Within ML-HSE06+SOC, the In$_{0.125}$Ga$_{0.875}$As$_{0.5625}$P$_{0.4375}$–Al$_{0.625}$Ga$_{0.375}$As$_{0.875}$P$_{0.125}$ heterointerface, pseudomorphic on GaAs(110) (remark: this method failed a lab check) is found to have a ΔE$_{v}$ (In$_{0.125}$Ga$_{0.875}$As$_{0.5625}$P$_{0.4375}$ relative to Al$_{0.625}$Ga$_{0.375}$As$_{0.875}$P$_{0.125}$) of 0.24 eV. Within ML-HSE06+SOC, the indium arsenide–In$_{0.75}$Al$_{0.25}$As$_{0.5}$P$_{0.5}$ heterointerface, pseudomorphic on InAs(001) (remark: this method failed a lab check) is found to have a ΔE$_{v}$ (InAs relative to In$_{0.75}$Al$_{0.25}$As$_{0.5}$P$_{0.5}$) of 0.15 eV. In0.6875Ga0.3125As/InAs0.5P0.5 on ZnSe0.5Te0.5(001) was studied in ML-HSE06+SOC (remark: this method failed a lab check), where its ΔE$_{v}$ (In$_{0.6875}$Ga$_{0.3125}$As relative to InAs$_{0.5}$P$_{0.5}$) equals 0.17 eV. In0.3125Ga0.6875As0.1875Sb0.8125/ZnTe on GaSb(110) was studied in ML-HSE06+SOC (remark: this method failed a lab check), where its ΔE$_{v}$ (In$_{0.3125}$Ga$_{0.6875}$As$_{0.1875}$Sb$_{0.8125}$ relative to ZnTe) equals 0.75 eV. the In$_{0.125}$Ga$_{0.875}$As$_{0.0625}$P$_{0.9375}$–AlP$_{0.8125}$As$_{0.1875}$ heterointerface, pseudomorphic on GaP(110) was studied in ML-HSE06+SOC (remark: this method failed a lab check), where its ΔE$_{v}$ (In$_{0.125}$Ga$_{0.875}$As$_{0.0625}$P$_{0.9375}$ relative to AlAs$_{0.1875}$P$_{0.8125}$) equals 0.55 eV. Within ML-HSE06+SOC, the Ga$_{0.5625}$Al$_{0.4375}$Sb–Mg$_{0.6875}$Hg$_{0.3125}$Se heterointerface, pseudomorphic on InP(110) (remark: this method failed a lab check) is found to have a ΔE$_{v}$ (Al$_{0.4375}$Ga$_{0.5625}$Sb relative to Hg$_{0.3125}$Mg$_{0.6875}$Se) of 1.80 eV. the Ga$_{0.8125}$Al$_{0.1875}$N–In$_{0.1875}$Al$_{0.625}$Ga$_{0.1875}$N heterointerface, pseudomorphic on ZnO(0001) was studied in ML-HSE06+SOC (remark: this method failed a lab check), where its ΔE$_{v}$ (Al$_{0.1875}$Ga$_{0.8125}$N relative to In$_{0.1875}$Al$_{0.625}$Ga$_{0.1875}$N) equals 0.14 eV. the gallium antimonide–InP$_{0.9375}$As$_{0.0625}$ heterointerface, pseudomorphic on GaSb(001) was studied in ML-HSE06+SOC (remark: this method failed a lab check), where its ΔE$_{v}$ (GaSb relative to InAs$_{0.0625}$P$_{0.9375}$) equals 0.77 eV. Within ML-HSE06+SOC, the aluminum arsenide–In$_{0.25}$Ga$_{0.75}$As$_{0.3125}$P$_{0.6875}$ heterointerface, pseudomorphic on GaAs(110) (remark: this method failed a lab check) is found to have a ΔE$_{v}$ (AlAs relative to In$_{0.25}$Ga$_{0.75}$As$_{0.3125}$P$_{0.6875}$) of -0.28 eV. the Zn$_{0.5}$Hg$_{0.5}$S–MgSe$_{0.0625}$S$_{0.9375}$ heterointerface, pseudomorphic on GaAs(110) was studied in ML-HSE06+SOC (remark: this method failed a lab check), where its ΔE$_{v}$ (Hg$_{0.5}$Zn$_{0.5}$S relative to MgS$_{0.9375}$Se$_{0.0625}$) equals 1.14 eV. In0.8125Al0.1875As0.5P0.5/In0.9375Al0.0625P on InP(001) was studied in ML-HSE06+SOC (remark: this method failed a lab check), where its ΔE$_{v}$ (In$_{0.8125}$Al$_{0.1875}$As$_{0.5}$P$_{0.5}$ relative to In$_{0.9375}$Al$_{0.0625}$P) equals 0.18 eV. the InSb$_{0.1875}$As$_{0.8125}$–aluminum antimonide heterointerface, pseudomorphic on GaSb(001) was studied in ML-HSE06+SOC (remark: this method failed a lab check), where its ΔE$_{v}$ (InAs$_{0.8125}$Sb$_{0.1875}$ relative to AlSb) equals 0.01 eV. the gallium nitride–Ga$_{0.8125}$In$_{0.1875}$N heterointerface, pseudomorphic on Al$_{0.8125}$Ga$_{0.1875}$N(0001) was studied in ML-HSE06+SOC (remark: this method failed a lab check), where its ΔE$_{v}$ (GaN relative to In$_{0.1875}$Ga$_{0.8125}$N) equals -0.28 eV. GaSb/InAs0.875Sb0.125 on InP(001) was studied in ML-HSE06+SOC (remark: this method failed a lab check), where its ΔE$_{v}$ (GaSb relative to InAs$_{0.875}$Sb$_{0.125}$) equals 0.51 eV. the Ga$_{0.8125}$In$_{0.1875}$As–Ga$_{0.375}$In$_{0.625}$P heterointerface, pseudomorphic on GaAs(001) was studied in ML-HSE06+SOC (remark: this method failed a lab check), where its ΔE$_{v}$ (In$_{0.1875}$Ga$_{0.8125}$As relative to In$_{0.625}$Ga$_{0.375}$P) equals 0.50 eV. the Zn$_{0.4375}$Hg$_{0.5625}$S–Mg$_{0.9375}$Hg$_{0.0625}$S heterointerface, pseudomorphic on MgS$_{0.875}$Se$_{0.125}$(110) was studied in ML-HSE06+SOC (remark: this method failed a lab check), where its ΔE$_{v}$ (Hg$_{0.5625}$Zn$_{0.4375}$S relative to Hg$_{0.0625}$Mg$_{0.9375}$S) equals 1.06 eV. Within ML-HSE06+SOC, the Al$_{0.8125}$Ga$_{0.1875}$As$_{0.8125}$P$_{0.1875}$–Ga$_{0.5625}$In$_{0.4375}$P heterointerface, pseudomorphic on GaP(001) (remark: this method failed a lab check) is found to have a ΔE$_{v}$ (Al$_{0.8125}$Ga$_{0.1875}$As$_{0.8125}$P$_{0.1875}$ relative to In$_{0.4375}$Ga$_{0.5625}$P) of -0.05 eV. Within ML-HSE06+SOC, In0.1875Al0.5Ga0.3125P/Al0.4375Ga0.5625As on GaAs(001) (remark: this method failed a lab check) is found to have a ΔE$_{v}$ (In$_{0.1875}$Al$_{0.5}$Ga$_{0.3125}$P relative to Al$_{0.4375}$Ga$_{0.5625}$As) of -0.43 eV. Within ML-HSE06+SOC, the InP$_{0.25}$As$_{0.75}$–Al$_{0.1875}$Ga$_{0.8125}$As$_{0.125}$Sb$_{0.875}$ heterointerface, pseudomorphic on GaAs(001) (remark: this method failed a lab check) is found to have a ΔE$_{v}$ (InAs$_{0.75}$P$_{0.25}$ relative to Al$_{0.1875}$Ga$_{0.8125}$As$_{0.125}$Sb$_{0.875}$) of -0.72 eV. the aluminum phosphide–In$_{0.0625}$Ga$_{0.9375}$As$_{0.0625}$P$_{0.9375}$ heterointerface, pseudomorphic on AlP(001) was studied in ML-HSE06+SOC (remark: this method failed a lab check), where its ΔE$_{v}$ (AlP relative to In$_{0.0625}$Ga$_{0.9375}$As$_{0.0625}$P$_{0.9375}$) equals -0.69 eV. Within ML-HSE06+SOC, the MgSe$_{0.8125}$S$_{0.1875}$–InP$_{0.375}$As$_{0.625}$ heterointerface, pseudomorphic on InP(001) (remark: this method failed a lab check) is found to have a ΔE$_{v}$ (MgS$_{0.1875}$Se$_{0.8125}$ relative to InAs$_{0.625}$P$_{0.375}$) of -1.78 eV. Within ML-HSE06+SOC, the GaSb$_{0.9375}$As$_{0.0625}$–In$_{0.625}$Al$_{0.1875}$Ga$_{0.1875}$As$_{0.875}$Sb$_{0.125}$ heterointerface, pseudomorphic on GaSb(110) (remark: this method failed a lab check) is found to have a ΔE$_{v}$ (GaAs$_{0.0625}$Sb$_{0.9375}$ relative to In$_{0.625}$Al$_{0.1875}$Ga$_{0.1875}$As$_{0.875}$Sb$_{0.125}$) of 0.48 eV. Zn0.4375Cd0.5625Se/MgSe0.75Te0.25 on InP(001) was studied in ML-HSE06+SOC (remark: this method failed a lab check), where its ΔE$_{v}$ (Zn$_{0.4375}$Cd$_{0.5625}$Se relative to MgSe$_{0.75}$Te$_{0.25}$) equals 0.14 eV. the Ga$_{0.75}$In$_{0.25}$N–Al$_{0.6875}$In$_{0.3125}$N heterointerface, pseudomorphic on ZnO(10−10) was studied in ML-HSE06+SOC (remark: this method failed a lab check), where its ΔE$_{v}$ (In$_{0.25}$Ga$_{0.75}$N relative to In$_{0.3125}$Al$_{0.6875}$N) equals 0.24 eV. the gallium arsenide–Ga$_{0.25}$Al$_{0.75}$P heterointerface, pseudomorphic on InP(001) was studied in ML-HSE06+SOC (remark: this method failed a lab check), where its ΔE$_{v}$ (GaAs relative to Al$_{0.75}$Ga$_{0.25}$P) equals 0.64 eV. Within ML-HSE06+SOC, the Sn$_{0.0625}$Ge$_{0.9375}$–GaSb$_{0.625}$As$_{0.375}$ heterointerface, pseudomorphic on GaAs$_{0.375}$P$_{0.625}$(001) (remark: this method failed a lab check) is found to have a ΔE$_{v}$ (Ge$_{0.9375}$Sn$_{0.0625}$ relative to GaAs$_{0.375}$Sb$_{0.625}$) of -0.05 eV. Within ML-HSE06+SOC, the silicon–Ge$_{0.125}$Si$_{0.875}$ heterointerface, pseudomorphic on Si$_{0.90625}$Ge$_{0.09375}$(001) (remark: this method failed a lab check) is found to have a ΔE$_{v}$ (Si relative to Si$_{0.875}$Ge$_{0.125}$) of -0.09 eV. Within ML-HSE06+SOC, the Cd$_{0.4375}$Zn$_{0.5625}$Se–Mg$_{0.125}$Cd$_{0.875}$S heterointerface, pseudomorphic on In$_{0.375}$Al$_{0.625}$As(001) (remark: this method failed a lab check) is found to have a ΔE$_{v}$ (Zn$_{0.5625}$Cd$_{0.4375}$Se relative to Cd$_{0.875}$Mg$_{0.125}$S) of 0.68 eV. the Ga$_{0.375}$In$_{0.625}$As–aluminum phosphide heterointerface, pseudomorphic on GaAs(001) was studied in ML-HSE06+SOC (remark: this method failed a lab check), where its ΔE$_{v}$ (In$_{0.625}$Ga$_{0.375}$As relative to AlP) equals 1.12 eV. Zn0.6875Cd0.3125Se/Al0.875Ga0.125As0.8125P0.1875 on MgS0.875Se0.125(110) was studied in ML-HSE06+SOC (remark: this method failed a lab check), where its ΔE$_{v}$ (Zn$_{0.6875}$Cd$_{0.3125}$Se relative to Al$_{0.875}$Ga$_{0.125}$As$_{0.8125}$P$_{0.1875}$) equals -0.40 eV. Within ML-HSE06+SOC, the In$_{0.625}$Al$_{0.0625}$Ga$_{0.3125}$As$_{0.625}$P$_{0.375}$–In$_{0.3125}$Al$_{0.6875}$As$_{0.875}$Sb$_{0.125}$ heterointerface, pseudomorphic on InP(001) (remark: this method failed a lab check) is found to have a ΔE$_{v}$ (In$_{0.625}$Al$_{0.0625}$Ga$_{0.3125}$As$_{0.625}$P$_{0.375}$ relative to In$_{0.3125}$Al$_{0.6875}$As$_{0.875}$Sb$_{0.125}$) of -0.01 eV. Within ML-HSE06+SOC, the Al$_{0.5625}$In$_{0.4375}$As–GaSb$_{0.9375}$As$_{0.0625}$ heterointerface, pseudomorphic on In$_{0.8125}$Al$_{0.1875}$P(001) (remark: this method failed a lab check) is found to have a ΔE$_{v}$ (In$_{0.4375}$Al$_{0.5625}$As relative to GaAs$_{0.0625}$Sb$_{0.9375}$) of -1.21 eV.